These calculated values have been blurred a little, so none is exact

crystal; symmetry; system; method; remark; result
Ge (germanium); -; migration of the Sb(Ge)–Va(Ge) pair, -2 charge state, unpaired electrons: 1; approximate r2SCAN; "At the lowest form or the saddle a carrier is only weakly bound, and spreads over much of the supercell; The program warned of excitonic_instability at the lowest form or on the highest hop, so an electronic state may not be the lowest"; barrier to long-range migration in three dimensions 1.43 eV
Pt (platinum); -; migration of the Ge(Pt)–Va(Pt) pair; approximate r2SCAN; -; barrier to long-range migration in three dimensions 0.48 eV
ZnTe; F-43m; Si migration by the vacancy mechanism, zinc-blende, on Zn's site, paired with a vacancy of Zn, charge 0; approximate r2SCAN; -; barrier to long-range migration in three dimensions 1.83 eV
BAs; F-43m; Hf migration by the interstitial mechanism, zinc-blende, charge 0; approximate r2SCAN; -; barrier to long-range migration in three dimensions 2.71 eV
SiC (carborundum); P63mc; Mg interstitial migration, 4H, +2 charge state; approximate r2SCAN; -; migration energy for two-dimensional diffusion in the (0 0 1) plane 2.47 eV
Al2O3; R-3c; Cl migration by the vacancy mechanism, corundum, on O's site, paired with a vacancy of O, charge +1; approximate r2SCAN; At the highest saddle the closed shell isn't the lowest electronic state; migration energy for two-dimensional diffusion in the (0 0 1) plane 5.14 eV
GeO2 (germanium(IV) oxide); P3121; vanadium interstitial migration, α-quartz, +2 charge state, unpaired electrons: 3; approximate HSE06; -; migration barrier along [0 0 1] 0.37 eV
SrTiO3; I4/mcm; Ge migration by the interstitial mechanism, tetragonal, charge +4; approximate HSE06; -; barrier to long-range migration in three dimensions 1.03 eV
GaSb (gallium(III) antimonide); -; P interstitial migration, -1 charge state; approximate r2SCAN; The final single points moved r2SCAN's barrier by +0.25 eV, so it depends on the k-points, or on which electronic state a run finds; barrier to long-range migration in three dimensions 1.43 eV
YF3 (yttrium(III) fluoride); Pnma; Sb interstitial migration, orthorhombic, -1 charge state; approximate HSE06; "The r2SCAN search in 64 sites also met a path whose top is at only about 0.5 eV; The lowest form's or the saddle's largest moves, in the smaller cell and then in HSE06, add up to over 0.8 Å, so HSE06's value is less sure"; migration energy for two-dimensional diffusion in the (0 1 0) plane 0.21 eV
HfO2; Pca21; La migration by the interstitial mechanism, polar orthorhombic, charge +3; approximate r2SCAN; "In r2SCAN a form with the displaced host atom further from the guest, or the host further rearranged, lies up to 0.3 eV below the lowest compact form; The r2SCAN search in 96 sites also met a path whose top is at only about 2.9 eV"; migration barrier along [0 0 1] 2.69 eV
CaF2 (calcium difluoride); Fm-3m; Zn interstitial migration, fluorite-type, neutral; approximate r2SCAN; -; barrier to long-range migration in three dimensions 1.02 eV
BN (boron nitride); P63/mmc; S interstitial migration, hexagonal, neutral; approximate r2SCAN; -; migration energy for two-dimensional diffusion in the (0 0 1) plane 0.09 eV
AlAs (aluminium arsenide); -; Be interstitial migration, +2 charge state; approximate r2SCAN; -; barrier to long-range migration in three dimensions 0.99 eV
LaAlO3; R-3c; Si migration by the interstitial mechanism, rhombohedral, charge +4; approximate r2SCAN; r2SCAN's barrier changed by +0.31 eV from the smaller supercell to the larger, so it may not be converged in the cell's size; barrier to long-range migration in three dimensions 1.1 eV
CdTe (cadmium(II) telluride); -; He interstitial migration, neutral; approximate HSE06; -; barrier to long-range migration in three dimensions 0.26 eV